| Formula | Space group | Theory | Plasma energy ħω_p [eV] |
|---|---|---|---|
| Co₂Ga₈Mn | Cmmm, orthorhombic | ML-r2SCAN meta-GGA | 2.99 |